Surrogate-model predictions

With ML-predicted HSE, we obtain for Ge<sub>Hf</sub>-Y<sub>Zr</sub> in ordered Hf<sub>0.5</sub>Zr<sub>0.5</sub>O<sub>2</sub> (Pc, monoclinic) (alloy with ordered site occupancy) a complex binding energy (positive if bound) for neutral pair from neutral constituents of 0.48 eV.
With ML-HSE, we obtain for La<sub>Hf</sub>-W<sub>Hf</sub> in HfO<sub>2</sub> (Pca2<sub>1</sub>, orthorhombic) a complex binding energy (positive if bound) for La<sub>Hf</sub>′ + W<sub>Hf</sub><sup>•</sup> → (La<sub>Hf</sub>-W<sub>Hf</sub>)<sup>×</sup> of 0.4 eV.
With estimated HSE, we obtain for Fe<sub>i</sub>-Li<sub>i</sub> in molybdenite (MoS<sub>2</sub>) (P6<sub>3</sub>/mmc, hexagonal) a complex binding energy (positive if bound) for Fe<sub>i</sub><sup>×</sup> + Li<sub>i</sub><sup>•</sup> → (Fe<sub>i</sub>-Li<sub>i</sub>)<sup>•</sup> of 0.1 eV.
With ML-HSE, we obtain for B<sub>Ga</sub>-Sn<sub>Zn</sub> in InGaZnO<sub>4</sub> (P2/m, monoclinic) (alloy with ordered site occupancy) a complex binding energy (positive if bound) for Fermi level at the conduction band minimum of 0.32 eV.
Calculations on Ba<sub>Si</sub>-C<sub>Si</sub> in alpha-quartz SiO<sub>2</sub> (P3<sub>2</sub>21, trigonal) with ML-predicted HSE yield a complex binding energy (positive if bound) for Fermi level at the conduction band minimum of 1.18 eV.
With ML-estimated HSE, we obtain for Cu<sub>Cd</sub>-I<sub>Te</sub> in CdTe a complex binding energy (positive if bound) for Cu<sub>Cd</sub>′ + I<sub>Te</sub><sup>•</sup> → (Cu<sub>Cd</sub>-I<sub>Te</sub>)<sup>×</sup> of 0.49 eV.
Calculations on Re<sub>Ga</sub>-P<sub>i</sub> in GaP with estimated HSE yield a complex binding energy (positive if bound) for Re<sub>Ga</sub><sup>•</sup> + P<sub>i</sub><sup>•</sup> → (Re<sub>Ga</sub>-P<sub>i</sub>)<sup>••</sup> of 0.57 eV.
Calculations on Si<sub>N</sub>-Na<sub>i</sub> in β-Si<sub>3</sub>N<sub>4</sub> (P6<sub>3</sub>/m, hexagonal) with ML-estimated HSE yield a complex binding energy (positive if bound) for Si<sub>N</sub>′ + Na<sub>i</sub>′ → (Si<sub>N</sub>-Na<sub>i</sub>)′′ of 0.62 eV.
With estimated HSE, we obtain for Fe<sub>Al</sub>-O<sub>N</sub> in AlN a complex binding energy (positive if bound) for Fe<sub>Al</sub>′ + O<sub>N</sub>′ → (Fe<sub>Al</sub>-O<sub>N</sub>)′′ of 0.65 eV.
With ML-estimated HSE, we obtain for V<sub>O</sub>-C<sub>i</sub> in tetragonal SrTiO<sub>3</sub> (I4/mcm, tetragonal) a complex binding energy (positive if bound) for neutral pair from neutral constituents of 1.63 eV.
Calculations on S<sub>Ge</sub>-Zn<sub>Ge</sub> in Ge with ML-HSE yield a complex binding energy (positive if bound) for S<sub>Ge</sub><sup>••</sup> + Zn<sub>Ge</sub>′′ → (S<sub>Ge</sub>-Zn<sub>Ge</sub>)<sup>×</sup> of 1.73 eV.
Calculations on Cu<sub>W</sub>-H<sub>i</sub> in 2H-WS<sub>2</sub> (P6<sub>3</sub>/mmc, hexagonal) with ML-predicted HSE yield a complex binding energy (positive if bound) for Cu<sub>W</sub>′ + H<sub>i</sub><sup>•</sup> → (Cu<sub>W</sub>-H<sub>i</sub>)<sup>×</sup> of 1.19 eV.
With estimated HSE, we obtain for Sb<sub>Mg</sub>-Co<sub>i</sub> in MgO a complex binding energy (positive if bound) for Sb<sub>Mg</sub><sup>•</sup> + Co<sub>i</sub><sup>×</sup> → (Sb<sub>Mg</sub>-Co<sub>i</sub>)<sup>•</sup> of 0.68 eV.
With ML-predicted HSE, we obtain for Sc on Ga's site next to interstitial N in beta-Ga2O3 (C2/m) a complex binding energy (positive if bound) for Sc<sub>Ga</sub><sup>×</sup> + N<sub>i</sub><sup>×</sup> → (Sc<sub>Ga</sub>-N<sub>i</sub>)<sup>×</sup> of 0.2 eV.
Calculations on Ge<sub>Be</sub>-Ni<sub>i</sub> in wurtzite BeO with ML-predicted HSE yield a complex binding energy (positive if bound) for neutral pair from neutral constituents of 1.08 eV.
With estimated HSE, we obtain for N<sub>O</sub>-S<sub>O</sub> in monoclinic ZrO<sub>2</sub> (P2<sub>1</sub>/c, monoclinic) a complex binding energy (positive if bound) for N<sub>O</sub><sup>•••</sup> + S<sub>O</sub><sup>••</sup> → (N<sub>O</sub>-S<sub>O</sub>)<sup>•••••</sup> of 1.39 eV.
With ML-estimated HSE, we obtain for C<sub>Si</sub>-Ru<sub>Si</sub> in Si a complex binding energy (positive if bound) for C<sub>Si</sub><sup>×</sup> + Ru<sub>Si</sub><sup>×</sup> → (C<sub>Si</sub>-Ru<sub>Si</sub>)<sup>×</sup> of 0.53 eV.
Calculations on La<sub>Sc</sub>-Si<sub>Sc</sub> in cubic Sc<sub>2</sub>O<sub>3</sub> with estimated HSE yield a complex binding energy (positive if bound) for La<sub>Sc</sub><sup>×</sup> + Si<sub>Sc</sub><sup>•</sup> → (La<sub>Sc</sub>-Si<sub>Sc</sub>)<sup>•</sup> of 0.42 eV.
With surrogate HSE, we obtain for La<sub>Zn</sub>-Zn<sub>i</sub> in ZnTe a complex binding energy (positive if bound) for neutral pair from neutral constituents of 0.27 eV.
With ML-estimated HSE, we obtain for Al<sub>Ti</sub>-Si<sub>Ti</sub> in anatase TiO<sub>2</sub> (I4<sub>1</sub>/amd, tetragonal) a complex binding energy (positive if bound) for Al<sub>Ti</sub><sup>×</sup> + Si<sub>Ti</sub><sup>×</sup> → (Al<sub>Ti</sub>-Si<sub>Ti</sub>)<sup>×</sup> of 0.31 eV.
With surrogate HSE, we obtain for Mn on In's site next to interstitial N in CuAu-I ordered InGaAs2 (P-4m2) (an ordered alloy) a complex binding energy (positive if bound) for neutral pair from neutral constituents of 0.97 eV.
With ML-HSE, we obtain for Ti on Ge's site next to interstitial Co in α-quartz GeO2 (P3121) a complex binding energy (positive if bound) for Fermi level in the middle of the gap of 0.14 eV.
With estimated HSE, we obtain for Mo<sub>Zn</sub>-Sr<sub>Zn</sub> in cubic ZnS a complex binding energy (positive if bound) for Fermi level at the conduction band minimum of 0.09 eV.
With ML-estimated HSE, we obtain for Be<sub>Sn</sub>-Ni<sub>Sn</sub> in cassiterite (SnO<sub>2</sub>) a complex binding energy (positive if bound) for Be<sub>Sn</sub>′ + Ni<sub>Sn</sub><sup>×</sup> → (Be<sub>Sn</sub>-Ni<sub>Sn</sub>)′ of 0.85 eV.